Machine-learning estimates, not calculations

Q: What does ML-r2SCAN+rVV10 give for a film of tetragonal Ca₄Bi₂O(001) on cubic Cs₂PtCl₆(100)?
A: The work of separation W_sep is 0.23 J m⁻².

Task: estimate the ML-r2SCAN+rVV10 result for R32 Ni3S2(01-12) on Pnma ScAlO3(100) (remark: this method failed a lab check: work of separation).
Answer: work of separation W_sep 0.96 J m⁻²

Q: What does ML-r2SCAN+rVV10 give for a film of W(110) (Im3̄m) on cubic GaN(110) (remark: this method failed a lab check: work of separation)?
A: The work of separation W_sep is 3.39 J m⁻².

Q: What does ML-r2SCAN+rVV10 give for a film of hexagonal SrAg₅(112̄1) on hexagonal Ru(101̄1)?
A: The work of separation W_sep is 2.79 J m⁻².

Q: What does ML-r2SCAN+rVV10 give for a film of cubic ZrN(100) on cubic ScRh₃(111)?
A: The work of separation W_sep is 2.92 J m⁻².

Task: estimate the ML-r2SCAN+rVV10 result for a film of monoclinic Zn₂V₂O₇(110) on tetragonal Ca₂ZnN₂(110).
Answer: work of separation W_sep 1.07 J m⁻²

Task: estimate the ML-r2SCAN+rVV10 result for Im-3m Na(111) on Fm-3m CeO2(111) (remark: this method failed a lab check: work of separation).
Answer: work of separation W_sep 1.17 J m⁻²

Q: What does ML-r2SCAN+rVV10 give for a film of orthorhombic GeS(001) on cubic SrF₂(110)?
A: The work of separation W_sep is 0.24 J m⁻².